Estimated by a model fitted to DFT

Task: estimate the ML-r2SCAN+rVV10 result for a film of SrIn₂P₂ (0001) on cubic CdS (111)A.
Answer: work of separation 1.05 J m⁻²

Task: estimate the ML-r2SCAN+rVV10 result for a film of Ti₄O₅ (001) on MgSe₂ (100) (remark: this method failed a lab check: work of separation).
Answer: work of separation 1.34 J m⁻²

Q: What does ML-r2SCAN+rVV10 give for a film of hexagonal La (0001) on BaAg₅ (0001)?
A: The work of separation is 1.96 J m⁻².

Q: What does ML-r2SCAN+rVV10 give for a film of TiIr₃ (110) on monoclinic Al₂O₃ (100) (remark: this method failed a lab check: work of separation)?
A: The work of separation is 1.25 J m⁻².

Task: estimate the ML-r2SCAN+rVV10 result for a film of NbSe₂ (0001) on NbP (101).
Answer: work of separation 1.14 J m⁻²

Q: What does ML-r2SCAN+rVV10 give for a film of Cu₂HgSiS₄ (110) on hexagonal GaN (101̄0)?
A: The work of separation is 0.75 J m⁻².

Task: estimate the ML-r2SCAN+rVV10 result for a film of Ti₂AlC (0001) on Cu₃Au (111).
Answer: work of separation 4.12 J m⁻²

Q: What does ML-r2SCAN+rVV10 give for a film of YF₃ (010) on HfO₂ (010) [Pbca]?
A: The work of separation is 1.42 J m⁻².

Task: estimate the ML-r2SCAN+rVV10 result for a film of ZnGeN₂ (010) on MnTiO₃ (011̄2).
Answer: work of separation 2.66 J m⁻²

Task: estimate the ML-r2SCAN+rVV10 result for a film of Nb₂C (100) on BaS₃ (001) (remark: this method failed a lab check: work of separation).
Answer: work of separation 3.49 J m⁻²

Q: What does ML-r2SCAN+rVV10 give for P63/mmc Ta2AlC(0001) on I-42d MgSiAs2(100) (remark: this method failed a lab check: work of separation)?
A: The work of separation is 3.19 J m⁻².

Q: What does ML-r2SCAN+rVV10 give for a film of RuO₂ (110) on CoSn₂ (100)?
A: The work of separation is 1.71 J m⁻².

Task: estimate the ML-r2SCAN+rVV10 result for C-terminated Ti₃AlC (001) covered by V (110) (remark: this method has passed no lab check, and failed one on pairs that react).
Answer: work of separation 4.32 J m⁻²

Q: What does ML-r2SCAN+rVV10 give for a film of Ti₃InN (100) on Y₃Ge₅ (001)?
A: The work of separation is 3.79 J m⁻².

Q: What does ML-r2SCAN+rVV10 give for Pm-3m HoTl(110) on I4/mmm ZrH2(101)?
A: The work of separation is 1.81 J m⁻².

Q: What does ML-r2SCAN+rVV10 give for P42/n Nb3Si(100) on Cmcm NbB(010)?
A: The work of separation is 4.42 J m⁻².